Machine-learning estimates for known or invented materials

We ran ML-r2SCAN with HSE06's shift on amorphous Ge51In16Te23Se10 (remark: a learned potential made the glass; this method failed a lab check) and found that its predicted E_g (Tauc) is 0.32 eV. When glassy Zr₀.₅₆Al₀.₄₄O₀.₉₂₇N₀.₅₆₈ is calculated with ML-r2SCAN with HSE06's shift (remark: a learned potential made the glass; this method failed a lab check), the predicted E_g (Tauc) is 3.53 eV. When glassy (La₂O₃)₀.₄(SiO₂)₀.₄₆₂(K₂O)₀.₁₃₈ is calculated with ML-r2SCAN with HSE06's shift (remark: a learned potential made the glass; this method failed a lab check), the predicted E_g (Tauc) is 5.57 eV. We ran ML-r2SCAN with HSE06's shift on glassy (SiO₂)₀.₆₄₂(ZrO₂)₀.₃₂₁(Li₂O)₀.₀₃₆ (remark: a learned potential made the glass; this method failed a lab check) and found that its predicted E_g (Tauc) is 5.84 eV. When glassy Co₅₀Ge₁₄Sb₁₅S₂₁ (at.%) is calculated with ML-r2SCAN with HSE06's shift (remark: a learned potential made the glass; this method failed a lab check), the predicted E_g (Tauc) is 2.18 eV. We ran ML-r2SCAN with HSE06's shift on glassy In₄Si₂₄Te₃₂Se₄₀ (at.%) (remark: a learned potential made the glass; this method failed a lab check) and found that its predicted E_g (Tauc) is 1.36 eV. We ran ML-r2SCAN with HSE06's shift on glassy Ag₆Sb₆₁Se₃₃ (at.%) (remark: a learned potential made the glass; this method failed a lab check) and found that its predicted E_g (Tauc) is 0.37 eV. We ran ML-r2SCAN with HSE06's shift on amorphous N78Al12Zn10 oxide (remark: a learned potential made the glass; this method failed a lab check) and found that its predicted E_g (Tauc) is 4.57 eV.